Surrogate-model predictions (not calculations).

Compound, Symmetry, Case, Theory, Surface energy [J/m²]
IrLi2S3, Imm2, (011) slab, ML-r²SCAN, 0.46